Surrogate-model predictions

crystal, functional, remark, ideal work of separation [J/m^2]
trigonal BaMg2P2(0001) on a hexagonal magnesium telluride (10-10) substrate, ML-estimated r2SCAN+rVV10, -, 0.91
Fm-3m NdSe(100) on Fm-3m Rh(111), ML-estimated r2SCAN+rVV10, -, 2.88
Cmcm BaZnOS(011) on R-3m Sr2NI(0001), ML-estimated r2SCAN+rVV10, -, 0.64
R-3m Sb(01-15) on I-42d AgGaTe2(110), ML-estimated r2SCAN+rVV10, this method failed a lab check: work of separation, 0.4
MAX-phase Zr2InN(0001) on a hexagonal BaAgP(11-20) substrate, ML-estimated r2SCAN+rVV10, this method failed a lab check: work of separation, 2.43
tetragonal Ba3In2O6(001) on a half-Heusler VFeSb(110) substrate, ML-estimated r2SCAN+rVV10, -, 1.15
PbFCl-type lanthanum fluorosulfide (101) on a cubic carbon(100) substrate, ML-estimated r2SCAN+rVV10, -, 1.61
Fm-3m PtIn2(110) on P63/mmc Lu(0001), ML-estimated r2SCAN+rVV10, -, 2.86
tetragonal niobium phosphide (101) on a tetragonal Nb4O5(201) substrate, ML-estimated r2SCAN+rVV10, -, 2.3
orthorhombic scandium monogermanide (010) on a δ-ZnCl2(100) substrate, ML-estimated r2SCAN+rVV10, this method failed a lab check: work of separation, 1.14
hexagonal technetium(0001) on a rhombohedral barium hexafluorostannate (11-20) substrate, ML-estimated r2SCAN+rVV10, this method failed a lab check: work of separation, 0.67
tetragonal calcium hydride iodide (001) on a tetragonal lanthanum oxytelluride (102) substrate, ML-estimated r2SCAN+rVV10, -, 0.26
cubic copper(I) iodide (110) on a tetragonal InGaAs2(112) [zincblende (110)] substrate, ML-estimated r2SCAN+rVV10, -, 0.89
monoclinic niobium pentoxide (111) on a monoclinic zirconia(111) substrate, ML-estimated r2SCAN+rVV10, -, 1.44
tetragonal Rb2HgO2(101) on a cubic germanium(110) substrate, ML-estimated r2SCAN+rVV10, -, 0.47
copper(001)/bismuth oxide (010) (bismite type), ML-estimated r2SCAN+rVV10, this method failed a lab check: a work of adhesion's change between two substrates, 0.93
C2/c BiO2(100) on Pnnm FeP2(010), ML-estimated r2SCAN+rVV10, -, 3.1
P42/mnm MoO2(100) on Cmc21 Si2N2O(100), ML-estimated r2SCAN+rVV10, this method failed a lab check: work of separation, 3.59
I4/mcm Nb5Si3(100) on Fd-3m LuIr2(100), ML-estimated r2SCAN+rVV10, -, 4.72
Fm-3m Pt(111) on Fm-3m Li2O(111), ML-estimated r2SCAN+rVV10, this method failed a lab check: work of separation, 0.9
Ce(111) on Ti-ended Ti2GaC(0001) (211 MAX structure), ML-estimated r2SCAN+rVV10, "this method has passed no lab check, and failed one on pairs that react", 3
fcc copper(100) on a tetragonal titanium aluminide (101) substrate, ML-estimated r2SCAN+rVV10, -, 3.69
orthorhombic Pt3Ge2(100) on a rhombohedral PtTe(0001) substrate, ML-estimated r2SCAN+rVV10, -, 1.56
tantalum nitride (10-10) [P-62m] on a cubic YbHg(110) substrate, ML-estimated r2SCAN+rVV10, -, 3.51